Estimates for ideal, clean interfaces

1. ZrTe(10-10) on Zr3Ge(100): ML-r2SCAN+rVV10 work of separation 1.92 J/m^2
2. AlGaN2(110) [wurtzite (10-10)] on Ba4Ta2O9(0001): ML-r2SCAN+rVV10 work of separation 1.38 J/m^2
3. TiSi2(010) [Cmcm] on LaPb3(111): ML-r2SCAN+rVV10 work of separation 2 J/m^2
4. Imm2 Cu2GeTe3(101) on P-6m2 GaSe(0001): ML-r2SCAN+rVV10 (remark: this method failed a lab check: work of separation) work of separation 0.28 J/m^2
5. Ag(100) on tetragonal MoO2(100): ML-r2SCAN+rVV10 work of separation 0.89 J/m^2
6. Ta4N5(001) on Ba2ZnAs2(010): ML-r2SCAN+rVV10 (remark: this method failed a lab check: work of separation) work of separation 1.37 J/m^2
7. NiTe2(0001) on Hf3AlN(001): ML-r2SCAN+rVV10 work of separation 2.09 J/m^2
8. I4/mmm TiGa3(001) on Fdd2 Sr3P4(110): ML-r2SCAN+rVV10 (remark: this method failed a lab check: work of separation) work of separation 1.42 J/m^2
9. Zn(0001) on CuSe2(101): ML-r2SCAN+rVV10 work of separation 0.84 J/m^2
10. RuAl(100) on ThRh3(110): ML-r2SCAN+rVV10 work of separation 5.06 J/m^2
11. Co2Si(001) on monoclinic MoO2(10-1): ML-r2SCAN+rVV10 work of separation 2.03 J/m^2
12. TaB(010) on In2Si2O7(110): ML-r2SCAN+rVV10 (remark: this method failed a lab check: work of separation) work of separation 3.42 J/m^2